- (1-12)-oriented C20H44Li2N4 surface (P-1): ML-r2SCAN meta-GGA ionisation energy 3.8 eV
- ZnBe2Te3 (Imm2), (010) surface: ML-r2SCAN meta-GGA surface energy 0.4 J m-2
- Hf3AlN(001)/TiAl(001) stack: ML-r2SCAN+rVV10 (remark: this method failed a lab check) ideal work of separation 3.9 J m-2
- Na4MoSe5 (I4): ML-r2SCAN meta-GGA effective mass of holes 1.9 mₑ
- a-SiSrON (31.6 at.% Si, 7.4 at.% Sr, 41.4 at.% O and 19.5 at.% N): ML-r2SCAN+rVV10 (remark: a learned potential made the glass) density 3.0 g/cm3
- amorphous As30Se16Al4S50: ML-HSE06 hybrid DFT (remark: a learned potential made the glass) predicted Eg excluding tail states 2.5 eV
- Ca5Bi3S8 (P4mm): ML-r2SCAN+rVV10 compression modulus 56 GPa
- HfIr3 contact on InP(001): ML-r2SCAN with HSE06 band edges (remark: this method failed a lab check) Ec − EF at the interface 0.4 eV